| formula | space group | system | functional | remark | result |
|---|---|---|---|---|---|
| non-crystalline SnNiSe (atomic ratio Sn:Ni:Se = 50:11:39) | - | - | ML-r2SCAN | a learned potential made the glass | static relative permittivity εr 30.5 |
| CaWO₄ (calcium wolframate) | C2/m | - | ML-r2SCAN | - | formation energy -2.78 eV/atom |
| ScCs₃Br₆ | R3̄c | - | ML-r2SCAN+rVV10 | - | me* 12.8 m0 |
| As₂Se₃(010)/BaSnO₃(110) interface | - | - | ML-r2SCAN+rVV10 with HSE06 band edges | - | ΔEv (As₂Se₃ relative to BaSnO₃) 2.10 eV |
| Al-terminated Nb₂AlC(0001) (211 MAX structure)–Zn(0001) interface | - | - | ML-r2SCAN+rVV10 | this method failed a lab check | work of separation (WoS) 2.03 J m⁻² |
| FeAuP | P4/nmm | (001) slab | ML-r2SCAN | - | surface energy σ 0.84 J m⁻² |
| Na2LaHf2Mn2O8 | C2 | La and Hf on each other's sites, charge: 0 | ML-r2SCAN+U | - | close anti-site pair energy 2.07 eV |
| TePdO₅ | Pnma | - | ML-r2SCAN+U | - | incompressibility 117 GPa |
| non-crystalline GaGeAsSe (atomic ratio Ga:Ge:As:Se = 28:39:16:17) | - | - | ML-r2SCAN+rVV10 | a learned potential made the glass | Young's modulus E 67 GPa |
| non-crystalline Zn₁₈.₅Hf₉.₉In₉.₄Si₃.₃O₅₈.₉ | - | - | ML-r2SCAN | a learned potential made the glass | static relative permittivity εr 14.9 |
| RuZrP₂ | Imm2 | (101) slab | ML-r2SCAN+rVV10 | - | surface energy σ 1.69 J m⁻² |
| KTa₀.₇₅Sb₀.₂₅O₃/NaNbO₃ interface, pseudomorphic on Ba₀.₅Pb₀.₅TiO₃(001) | - | - | an ML model of a dielectric-dependent hybrid with spin–orbit coupling | this method failed a lab check | ΔEv (KTa₀.₇₅Sb₀.₂₅O₃ relative to NaNbO₃) -0.39 eV |
| SrSi₂O₅ | Cmcm | (010) slab | ML-r2SCAN | - | VBM depth below vacuum 5.81 eV |
| V₂Ga₅/diamond(001) | - | - | ML-r2SCAN | - | interface energy 4.01 J m⁻² |
| Cu3Sb | Pmmn | - | ML-r2SCAN | without LO-TO splitting | maximum zone-center phonon frequency (no LO-TO splitting) 201 1/cm |
| ScInSe2 | R3m | Eu on In's site | ML-r2SCAN+rVV10 with HSE06 band edges | further charges may be stable | charge-state transition level (0/-1) referenced to the VBM 0.24 eV |
| Ni₃O₂ | Aem2 | - | ML-HSE06 | - | estimated E_gap 0.30 eV |
| BaAgAs | P63/mmc | - | ML-r2SCAN | - | average linear thermal expansion coefficient at 300 K 15.0 10⁻⁶/K |
| Mg₂PrCaO₆ | P2₁/m | (101) slab | ML-r2SCAN | - | WF 5.36 eV |
| P₂O₅ (phosphoric anhydride) | C2/m | Ge_P defect | ML-HSE06 | further charges may be stable | charge-state transition level (0/-1) referenced to the VBM 1.70 eV |
| KLaS2 | P63/mmc | (10-10) surface | ML-r2SCAN+rVV10 | - | VBM depth below vacuum 4.72 eV |
| face-centered cubic elemental rhodium | - | Si in dilute solid solution | ML-r2SCAN | - | solution enthalpy referenced to the pure solute element -1.57 eV |
| BiGePO₆ | P1̄ | - | ML-r2SCAN+U | - | me* 0.90 m0 |
| InAlAs (In content 93.75%)/AlAsSb (Sb content 31.25%) interface, pseudomorphic on InP(110) | - | - | ML-HSE06 with spin–orbit coupling | this method failed a lab check | ΔEv (In₀.₉₃₇₅Al₀.₀₆₂₅As relative to AlAs₀.₆₈₇₅Sb₀.₃₁₂₅) 0.24 eV |